Source of all values: a machine-learned model estimating the named method's output, not calculations or measurements. Some random noise has been added.

Note that the ML-predicted r2SCAN+rVV10 work of adhesion (energy per area to part the interface into relaxed surfaces, leaving the impurity where the energy is lower) for Pt (001) deposited over S at an areal density of 11.6 nm^-2 on PdCoO₂ (011̄2) (remark: this method has passed no lab check, and failed one on pairs that react) is 1.13 J/m².
Entry for Re-terminated ReB₂ (0001) coated with Au (111), with F at 9.8 atoms per nm² at the boundary (remark: this method has passed no lab check, and failed one on pairs that react): ML-predicted r2SCAN+rVV10 film-substrate work of separation (including relaxation, with the impurity remaining on the surface where it is more stable) = about 0.32 J/m².
The predicted relaxed separation work (lower of the values for leaving the impurity on the film or on the substrate) for a layer of W (110) on a substrate of Y₂SiO₅ (1̄11) with 1.1e15 atoms/cm² of Cr sandwiched between them (remark: not checked against measurements), using ML-predicted r²SCAN, is 1.9 J/m².
For an interface holding S at an areal density of 4.7 nm^-2 between Sn (100) and HfC (001) (remark: not checked against measurements), the relaxed interfacial work of separation expected from ML-predicted r²SCAN is 0.1 J/m².
At the ML-predicted r²SCAN level, the relaxed work of separation (impurity left on the energetically preferred surface) for Al₃Sc (111) in contact with HfC (001) across an interface containing H impurities at 1.0e15 cm⁻² (remark: not checked against measurements) is 1.3 J/m².
The ML-predicted r²SCAN number for the relaxed work of adhesion of Nb (110) deposited over 1.0e15 atoms/cm² of H on Mo₂C (111) (remark: not checked against measurements) is about 2.9 J/m².
What does ML-predicted r2SCAN+rVV10 give for the relaxed adhesion energy (work per area to split the interface, minimized over which surface keeps the impurity) of an interface holding S at 1/4 monolayer coverage between Ir (111) and CaSnO₃ (001) (remark: this method failed a lab check: a work of adhesion's change between two substrates)? 0.5 J/m².
The relaxed separation work that ML-predicted r²SCAN assigns to the TiAl (101)/Ta₂C (011̄2) interface with 8.8 N atoms per square nanometre (remark: not checked against measurements) is 2.7 J/m².
Our ML-predicted r²SCAN estimate of the work of adhesion (energy per area to part the interface into relaxed surfaces, leaving the impurity where the energy is lower) for Ru (0001) deposited over 1.7e14 atoms/cm² of N on B-terminated HfB₂ (0001) (remark: not checked against measurements) is about 3.7 J/m².
The ML-predicted r2SCAN+rVV10 prediction for the work of separation (relaxed separated slabs minus the joined interface, per unit area, with the impurity on its preferred side) of the RuAl (110)/YF₃ (001) stack with B at a coverage of 0.50 ML between the layers (remark: this method failed a lab check: a work of adhesion's change between two substrates) is 0.53 J/m².
